Machine-learning estimates, not calculations

HfO2 [Pca21], Se on the O site next to Sr in place of one Hf atom; estimated HSE06; binding energy (positive if they attract) (Se_O(+2) + Sr_Hf(-2) → Se_O–Sr_Hf(0)): 1.41 eV
zinc-blende CdTe, Cl_Te substitutional defect and Sb occupying one Cd site side by side; estimated HSE06; complex binding energy for total charge 0: 0.38 eV
α-GaN, complex of Sn replacing a Ga atom and Sr substituting for Ga; surrogate HSE06; binding energy (positive if they attract) (between neutral defects): 2.97 eV
diamond, Bi_C + V_C complex, q = 0; ML-predicted r2SCAN; activation energy for migration: 10.75 eV
HfZrO4 [Pc], complex of a S_O substitution and a N_i interstitial, an ordered alloy; surrogate HSE06 (remark: shallow levels aren't counted); transition level for -1/-2 relative to the VBM: 5.41 eV
wurtzite AlN, complex of substitutional Sc on the Al sublattice and substitutional Sn on the Al sublattice; ML-predicted HSE06; binding energy with the Fermi level at mid-gap: -0.02 eV
BN [F-43m], single Ni interstitial and one Li atom in place of a host B atom side by side; ML-HSE06; charge-neutral pair binding energy: 5.62 eV
silicon, Hf_Si-Sn_Si complex; surrogate HSE06; binding energy (positive if they attract) (between neutral defects): -0.02 eV
MgO [Fm-3m], Ni interstitial beside a vacancy on the Mg site; ML-HSE06 (remark: shallow levels aren't counted); -1/-2 thermodynamic level (from VBM): 5.35 eV
zincite (ZnO), complex of Si on the O site and a Mn interstitial; ML-HSE06 (remark: shallow levels aren't counted); E(+3/+2) − E_VBM: 0.89 eV
θ-Al2O3, Cl_O-Ta_Al complex; estimated HSE06 (remark: shallow levels aren't counted); position of the +2/+1 level above the VBM: 4.12 eV
beta-Ga2O3 [C2/m], complex of one P atom in place of a host O atom and the Sc-on-Ga substitution at nearest-neighbour separation; ML-predicted HSE06 (remark: shallow levels aren't counted); transition level above valence band (+5/+3): 1.35 eV
ZrO2 [P42/nmc], Si migration by the interstitial mechanism, tetragonal, charge +2; surrogate HSE06; migration energy: 1.81 eV
rutile SnO2, Ga replacing an O atom paired with Si substituting for Sn; estimated HSE06 (remark: shallow levels aren't counted); energy of the +3/+1 transition below the conduction band bottom: 0.89 eV
germanium, one Fe atom in an interstitial position with substitutional Zn on the Ge site as its nearest neighbour; ML-HSE06 (remark: shallow levels aren't counted); transition level above valence band (0/-1): 0.21 eV
TiO2 [P42/mnm], F_i(-1), rutile; estimated r2SCAN; activation energy for migration: 0.48 eV